C₁₇H₉F₂NO₃Zn (P1̄, No. 2) | ML-r2SCAN+rVV10 | effective mass of a hole (m*h): 10 m_e
BaHgZnF6 (P312) | ML-DFT (r2SCAN) | effective mass of a hole (m*h): 10 m_e
LaI₂F (P6₃/mmc, No. 194) | ML-r2SCAN+rVV10 | effective mass of a hole (m*h): 1.4 m_e
ZrAs3(PO4)6 (R3) | ML-DFT (r2SCAN) | effective mass of a hole (m*h): 9 m_e
Mg₅Mo₃W₂Cl₃F₁₂ (R3m, No. 160) | ML-r2SCAN+U+rVV10 | effective mass of a hole (m*h): 5 m_e
IrYO₃ (R3c, No. 161) | ML-DFT (r2SCAN) | effective mass of a hole (m*h): 2.6 m_e
Ba₄SrNiW₂O₁₂ (C2/m, No. 12) | ML-DFT (r2SCAN) | effective mass of a hole (m*h): 4 m_e
Cs₂₀Tm₃Tl₃Si₈Te₁₂ (Pc, No. 7) | ML-DFT (r2SCAN) | effective mass of a hole (m*h): 7 m_e
Sr₂RhPtO₈ (P1, No. 1) | ML-DFT (r2SCAN) | effective mass of a hole (m*h): 8 m_e
Tl₂Fe₃Cl₈ (Cmc2₁, No. 36) | ML-r2SCAN+U | effective mass of a hole (m*h): 22 m_e
Na₂TlMnF₈ (P1̄, No. 2) | ML-r2SCAN+U | effective mass of a hole (m*h): 9 m_e
Ca₂CoSbO₆ (P1, No. 1) | ML-r2SCAN+U | effective mass of a hole (m*h): 3.0 m_e
Mg₃P₂ (Ia3̄, No. 206) | ML-DFT (r2SCAN) | effective mass of a hole (m*h): 1.6 m_e
Cd₂ZnTe₃ (Cc, No. 9) | ML-r2SCAN+rVV10 | effective mass of a hole (m*h): 0.6 m_e
Ba5AgSn3P6 (R3m) | ML-r2SCAN+rVV10 | effective mass of a hole (m*h): 1.1 m_e
Rb3CeF7 (Cm) | ML-DFT (r2SCAN) | effective mass of a hole (m*h): 22 m_e
Rb₂Se₅ (Cc, No. 9) | ML-r2SCAN+rVV10 | effective mass of a hole (m*h): 2.0 m_e
AgRhSe₂ (R3m, No. 160) | ML-HSE06 with spin-orbit coupling where it matters, averaged at 300 K, over all directions | average effective mass of holes with the HSE06 hybrid functional: 1.1 m_e
NaMnAs₂O₇ (R3, No. 146) | ML-r2SCAN+U | effective mass of a hole (m*h): 4 m_e
Ag2CdBr2Cl2 (Pmn21) | ML-r2SCAN+rVV10 | effective mass of a hole (m*h): 1.8 m_e
C₁₆H₁₀SeN₆S₂ (P1̄, No. 2) | ML-r2SCAN+rVV10 | effective mass of a hole (m*h): 5 m_e
Ag₄KF₅ (I4/m, No. 87) | ML-DFT (r2SCAN) | effective mass of a hole (m*h): 4 m_e
CsLiSnF₆ (P312, No. 149) | ML-DFT (r2SCAN) | effective mass of a hole (m*h): 23 m_e
Zn₈B₁₂O₂₅ (Cm, No. 8) | ML-r2SCAN+rVV10 | effective mass of a hole (m*h): 5 m_e